Approximate values from a learned model for known or invented materials (not calculations)

ML-r2SCAN predicts that Al₃RuZr₂ [R3̄m] has a resistivity times mean free path along worst axis of 15 ×10⁻¹⁶ Ω m².
ML-r2SCAN+rVV10 gives BaSr2Al2Ge4 [C2/m] a transverse sound speed of 2.6 km/s.